Surrogate-model predictions for possibly hypothetical materials:

crystal & method & remark & static relative permittivity ε_r \\
\hline
amorphous Ge51Al49 oxide & ML-r2SCAN meta-GGA & a learned potential made the glass & 8.1 \\
amorphous Cu61Zr39 oxide & ML-r2SCAN meta-GGA & a learned potential made the glass & 18.9 \\
amorphous Al43Si25Hf21Mg11 oxynitride with 44% N & ML-r2SCAN meta-GGA & a learned potential made the glass & 11.7 \\
melt-quenched amorphous Al0.89Mg0.11OxNy (N/(N+O) = 0.43) & ML-r2SCAN meta-GGA & a learned potential made the glass & 9.4 \\
melt-quenched amorphous Si0.43Mg0.35Ge0.15Zn0.07O1.58 & ML-r2SCAN meta-GGA & a learned potential made the glass & 7.06 \\
amorphous Zr40S32Zn28 oxide & ML-r2SCAN meta-GGA & a learned potential made the glass & 12.7 \\
melt-quenched amorphous S26Sb55Te19 & ML-r2SCAN meta-GGA & a learned potential made the glass & 37.3 \\
melt-quenched amorphous Si0.47H0.24N0.19C0.1 (2.523 g/cm3) & ML-r2SCAN meta-GGA & a learned potential made the glass & 11.2 \\
amorphous Hf47Y39Zr14 oxynitride with 5% N & ML-r2SCAN meta-GGA & a learned potential made the glass & 20.4 \\
amorphous Si42La42Ta16 oxide & ML-r2SCAN meta-GGA & a learned potential made the glass & 14.1 \\
melt-quenched amorphous Si-H (20 at.% H, balance Si, 2.163 g/cm3) & ML-r2SCAN meta-GGA & a learned potential made the glass & 14.0 \\
amorphous Na69In19Sn12 oxide & ML-r2SCAN meta-GGA & a learned potential made the glass & 10.9 \\
melt-quenched amorphous Ag30Ge29Te41 & ML-r2SCAN meta-GGA & a learned potential made the glass & 28.7 \\
amorphous Ta42La38Hf12B8 oxide & ML-r2SCAN meta-GGA & a learned potential made the glass & 19.8 \\
melt-quenched amorphous Si0.44B0.23Sc0.18Ba0.15OxNy (N/(N+O) = 0.42) & ML-r2SCAN meta-GGA & a learned potential made the glass & 9.7 \\
melt-quenched amorphous La0.52B0.37Nb0.11O1.61 & ML-r2SCAN meta-GGA & a learned potential made the glass & 17.5 \\
melt-quenched amorphous As2Se63Te35 & ML-r2SCAN meta-GGA & a learned potential made the glass & 19.2 \\
melt-quenched amorphous Ga0.49Zn0.25Ge0.13Si0.13O1.505 & ML-r2SCAN meta-GGA & a learned potential made the glass & 10.0 \\
melt-quenched amorphous Zr0.44Si0.39Ta0.17O2.085 & ML-r2SCAN meta-GGA & a learned potential made the glass & 12.1 \\
melt-quenched amorphous Mg0.36Al0.35B0.19Si0.1O1.37 & ML-r2SCAN meta-GGA & a learned potential made the glass & 7.5 \\
melt-quenched amorphous W0.53Al0.47OxNy (N/(N+O) = 0.25) & ML-r2SCAN meta-GGA & a learned potential made the glass & 11.3 \\
melt-quenched amorphous Hf0.75Al0.25OxNy (N/(N+O) = 0.23) & ML-r2SCAN meta-GGA & a learned potential made the glass & 19.1 \\
melt-quenched amorphous Al0.71Hf0.18La0.11O1.59 & ML-r2SCAN meta-GGA & a learned potential made the glass & 12.4 \\
melt-quenched amorphous Y0.75Zr0.15In0.1O1.575 & ML-r2SCAN meta-GGA & a learned potential made the glass & 19.1 \\
melt-quenched amorphous In0.58Ga0.26Sn0.16O1.58 & ML-r2SCAN meta-GGA & a learned potential made the glass & 15.0 \\
amorphous Ga13S69Te18 & ML-r2SCAN meta-GGA & a learned potential made the glass & 12.2 \\
melt-quenched amorphous C0.58Si0.42 (2.469 g/cm3) & ML-r2SCAN meta-GGA & a learned potential made the glass & 12.0 \\
amorphous Ge54As19Se27 & ML-r2SCAN meta-GGA & a learned potential made the glass & 21.0 \\
amorphous Nb60Si40 oxide & ML-r2SCAN meta-GGA & a learned potential made the glass & 11.6 \\
melt-quenched amorphous Ga0.77Y0.23O1.5 & ML-r2SCAN meta-GGA & a learned potential made the glass & 12.9 \\
melt-quenched amorphous Ga22Se27Te51 & ML-r2SCAN meta-GGA & a learned potential made the glass & 22.4 \\
amorphous Al50Ti30Mg20 oxide & ML-r2SCAN meta-GGA & a learned potential made the glass & 13.4 \\